Neural-network predictions for possibly hypothetical materials (not first-principles results).

Task: estimate the ML-r2SCAN result for orthorhombic Sc2Rh3Ti [No. 65].
Answer: ρλ product along the best axis 9 ×10⁻¹⁶ Ω m²

Task: estimate the ML-r2SCAN result for monoclinic Sc20Ge12C [No. 10].
Answer: ρλ product along the best axis 33 ×10⁻¹⁶ Ω m²

Task: estimate the ML-r2SCAN result for monoclinic GaAl6Ir2 [No. 12].
Answer: ρλ product along the best axis 15 ×10⁻¹⁶ Ω m²

Q: What does ML-r2SCAN give for rhombohedral RhPt8FeMg [No. 166]?
A: The ρλ product along the best axis is 8 ×10⁻¹⁶ Ω m².

Q: What does ML-r2SCAN give for NdCo9Ge2 [I41/amd]?
A: The ρλ product along the best axis is 18 ×10⁻¹⁶ Ω m².

Task: estimate the ML-r2SCAN result for monoclinic Zn8CMn2 [No. 12].
Answer: ρλ product along the best axis 17 ×10⁻¹⁶ Ω m²

Task: estimate the ML-r2SCAN result for tetragonal Ba4RuMg3Sr2 [No. 115].
Answer: ρλ product along the best axis 30 ×10⁻¹⁶ Ω m²

Task: estimate the ML-r2SCAN result for hexagonal Pd3Cu2Co2Fe2Ba2 [No. 174].
Answer: ρλ product along the best axis 18 ×10⁻¹⁶ Ω m²

Task: estimate the ML-r2SCAN result for CaLaSn6 [P4/mmm].
Answer: ρλ product along the best axis 12 ×10⁻¹⁶ Ω m²

Q: What does ML-r2SCAN give for orthorhombic Cr2NbTe [No. 62]?
A: The ρλ product along the best axis is 23 ×10⁻¹⁶ Ω m².

Q: What does ML-r2SCAN give for Tm3Sc6InAs3Se5 [Amm2]?
A: The ρλ product along the best axis is 21 ×10⁻¹⁶ Ω m².

Task: estimate the ML-r2SCAN result for La3Mn4Si4 [Immm].
Answer: ρλ product along the best axis 33 ×10⁻¹⁶ Ω m²